Output of a DFT surrogate.

crystal	functional	remark	ΔE_f [eV per atom]
amorphous Sb51Se16Si33	ML-r²SCAN+rVV10	a learned potential made the glass	0.1